Surrogate-model predictions

## monoclinic ZrO2, complex of Be on the Zr site and La in place of one Zr atom
ML-estimated HSE06 results
binding energy (positive if they attract) (between neutral defects): 1.79 eV

## 4H-SiC, 0 state of vacancy-mediated Mn_Si (V_Si partner)
surrogate HSE06 results
migration barrier: 4.96 eV

## h-BN (space group P63/mmc), 1NN complex of Sb substituting for B with Mg substituting for B
ML-predicted HSE06 results
neutral-state association energy: 2.22 eV

## wurtzite ZnO, Sc on Zn's site next to interstitial Be
ML-HSE06 results
binding energy for E_F pinned at the conduction band's bottom: -0.53 eV

## HfZrO4 (space group Pc), one Mg atom in place of a host Hf atom in the first coordination shell of the Zn-on-Hf substitution, an ordered alloy
estimated HSE06 results
binding energy associated with Mg_Hf(-1) + Zn_Hf(-1) → Mg_Hf–Zn_Hf(-2): 0.94 eV

## rutile TiO2, Ca atom occupying a Ti site paired with P replacing an O atom
ML-HSE06 results
remark: shallow levels aren't counted
location of ε(+3/-1) above the valence band edge: 2.26 eV

## diamond cubic Si, nearest-neighbor pair of a Cr interstitial and Se replacing a Si atom
ML-predicted HSE06 results
binding energy (Fermi level at the valence band's top): -0.34 eV

## zinc-blende GaSb, La_Ga-V_Ga pair
ML-HSE06 results
association energy for La_Ga(0) + v_Ga(-3) → La_Ga–v_Ga(-3): 0.36 eV

## polar orthorhombic HfO2, vacancy on the Hf sublattice with N at an interstitial site as its nearest neighbour
estimated HSE06 results
complex binding energy, v_Hf(-4) + N_i(+1) → v_Hf–N_i(-3): 2.59 eV

## CaF2 (space group Fm-3m), nearest-neighbour configuration of Al on the Ca sublattice and the Ca monovacancy
estimated HSE06 results
stabilization energy of the pair in Al_Ca(+1) + v_Ca(0) → Al_Ca–v_Ca(+1): 0.57 eV

## quartz-type GeO2, 1NN complex of Zr at a site normally held by Ge with one Ti atom in place of a host Ge atom
ML-predicted HSE06 results
reaction energy gain for Ti_Ge(0) + Zr_Ge(0) → Ti_Ge–Zr_Ge(0): 0.05 eV

## LiTaO3 (space group R3c), In migration by the interstitial mechanism, rhombohedral, charge +3
estimated r2SCAN results
migration energy: 2.37 eV

## wurtzite GaN (space group P63mc), one Ta atom in place of a host Ga atom immediately neighbouring the Cr interstitial
estimated HSE06 results
remark: shallow levels aren't counted
+2/+1 thermodynamic level (from VBM): 2.3 eV

## zinc-blende CdTe, substitutional Si on the Cd site as a nearest neighbour of La at a site normally held by Cd
ML-predicted HSE06 results
neutral-state association energy: 0.29 eV

## α-quartz SiO2, C interstitial beside a Mg atom occupying a Si site
ML-estimated HSE06 results
remark: shallow levels aren't counted
transition level for -1/-2 relative to the VBM: 6.21 eV

## β-Ga2O3, P occupying one O site as a nearest neighbour of substitutional Ta on the Ga site
surrogate HSE06 results
remark: shallow levels aren't counted
ε(0/-1) referenced to the valence band edge: 4.12 eV

## CuAu-I ordered InGaAs2 (space group P-4m2), complex of sulfur on the arsenic site and interstitial lithium, an ordered alloy
ML-predicted HSE06 results
binding energy at E_F = the valence band's top: -0.43 eV

## zinc-blende ZnS, Cu_Zn substitutional defect with Y substituting for Zn as its nearest neighbour
ML-estimated HSE06 results
remark: shallow levels aren't counted
transition level above valence band (+1/0): 0.49 eV

## bixbyite Y2O3, first-neighbour pair formed by substitutional As on the Y site and the Na_i defect
estimated HSE06 results
energy lowering upon pairing, As_Y(+2) + Na_i(+1) → As_Y–Na_i(+3): 0.11 eV

## rhombohedral LaAlO3, single Si atom replacing La paired with the Li-on-La substitution at nearest-neighbour distance
surrogate HSE06 results
binding energy (positive if they attract) (Fermi level at mid-gap): 0.7 eV

## θ-Al2O3 (space group C2/m), nearest-neighbour configuration of a single O interstitial and the O interstitial
ML-estimated HSE06 results
complex binding energy for total charge -4: -0.65 eV

## β-Si3N4, Al_Si-Y_Si complex
surrogate HSE06 results
remark: shallow levels aren't counted
energy of the 0/-1 transition above the valence band top: 0.86 eV

## hafnon (HfSiO4), Sc occupying one Si site with an interstitial K atom as its nearest neighbour
ML-estimated HSE06 results
defect-pair binding energy for Sc_Si(-1) + K_i(-1) → Sc_Si–K_i(-2): 0.06 eV

## wurtzite AlN, Li at an Al site paired with interstitial O
ML-HSE06 results
remark: shallow levels aren't counted
transition level for -2/-4 relative to the VBM: 4.23 eV